Surrogate-model predictions

Q: What does ML-r²SCAN+rVV10 give for the hexagonal Nb$_3$Se$_4$(10$\bar{1}$0)/cubic ScPd$_3$(110) interface?
A: The work of separation is 1.91 J/m².

Q: What does ML-r²SCAN+rVV10 give for the stannite Ag$_2$ZnSnS$_4$(001)/rock-salt KF(100) interface?
A: The work of separation is 0.44 J/m².

Q: What does ML-r²SCAN+rVV10 give for the ferroelectric orthorhombic ZrO$_2$(110)/orthorhombic ScAlO$_3$(001) interface?
A: The work of separation is 2.33 J/m².

Q: What does ML-r²SCAN+rVV10 give for C2/c CaGa4O7(100) on Pm-3m TlCl(110)?
A: The work of separation is 0.71 J/m².

Task: estimate the ML-r²SCAN+rVV10 result for the L12 CuAu$_3$(110)/tetragonal V$_3$B$_2$(100) interface.
Answer: work of separation 3.98 J/m²

Task: estimate the ML-r²SCAN+rVV10 result for the rhombohedral ZnSnF$_6$(01$\bar{1}$2)/tetragonal Si$_3$Ge(112) [diamond structure (110)] interface.
Answer: work of separation 0.86 J/m²

Task: estimate the ML-r²SCAN+rVV10 result for the fcc Ag(110)/β′-NbRu(101) interface.
Answer: work of separation 2.58 J/m²

Task: estimate the ML-r²SCAN+rVV10 result for R-3m B13C2(0001) on Fd-3m NdPt2(111).
Answer: work of separation 4.59 J/m²

Task: estimate the ML-r²SCAN+rVV10 result for the hexagonal Ti$_5$Si$_3$(10$\bar{1}$0)/cubic Cs$_2$TeBr$_6$(100) interface (remark: this method failed a lab check: work of separation).
Answer: work of separation 0.72 J/m²

Q: What does ML-r²SCAN+rVV10 give for P63/mmc WSe2(0001) on Fm-3m ZrO2(111)?
A: The work of separation is 0.36 J/m².

Q: What does ML-r²SCAN+rVV10 give for the L10 MnPt(101)/hexagonal LiPd(0001) interface?
A: The work of separation is 3.45 J/m².

Task: estimate the ML-r²SCAN+rVV10 result for the cubic HfC(100)/orthorhombic Ba$_2$ZnSb$_2$(010) interface (remark: this method failed a lab check: work of separation).
Answer: work of separation 0.81 J/m²